| Compound | Symmetry | Method | 400–700 nm absorption cross section per volume of a sphere in water in the small-particle limit [μm²/μm³] |
|---|---|---|---|
| Ca2CoGe | R3m | ML-r2SCAN+rVV10 | 38.2 |